monoclinic AsAuTe₄ in C2/m by ML-r²SCAN+rVV10 -> plasma frequency 7.01 eV
NbGePt2 in P4/mmm by ML-r2SCAN -> shear modulus 71 GPa
thallium(0001) on La-terminated lanthanum oxyorthosilicate (010) by ML-r²SCAN+rVV10 with HSE06 band edges -> electron barrier 2.23 eV
cubic Ba₂O₆SbY in Fm3̄m, C replacing Sb, under the most favorable growth conditions for the defect by ML-r²SCAN with HSE06 band edges (remark: further charges may be stable) -> formation energy with Fermi level in mid gap 2.61 eV
Y3Al2Cr3Si11 in I4mm by ML-r2SCAN -> mean linear thermal expansion at 300 K 10.1 ppm/K
monoclinic As₃B₂Cs₃GaH₃ in P2₁ by ML-r²SCAN+rVV10 -> formation energy -0.43 eV/atom
calcium zirconate/potassium tantalate heterojunction, pseudomorphic on AgTaO₃(001) by an ML model of a dielectric-dependent hybrid + SOC (remark: this method failed a lab check) -> hole barrier from the first layer into the second -0.14 eV
monoclinic BRbSe₃ in P2₁/c, N replacing Se by ML-r²SCAN+rVV10 with HSE06 band edges (remark: further charges may be stable) -> transition level above valence band (0/-1) 0.89 eV
trigonal Au₂FeIn₃Pd₄Sc₂ in P3̄m1 by ML-r2SCAN -> formation energy -0.57 eV/atom
glassy B₀.₆₉Ti₀.₂₆Ba₀.₀₅O₁.₁₉N₀.₂₈ by ML-r²SCAN+rVV10 (remark: a learned potential made the glass) -> Young's modulus 69 GPa
Y4IrTiSe2 in P2/m by ML-r²SCAN+rVV10 -> plasma frequency 2.13 eV
melt-quenched amorphous Mo₆₁Ni₁₅Ti₁₂Co₁₂ by ML-r2SCAN (remark: a learned potential made the glass) -> formation energy 0.18 eV/atom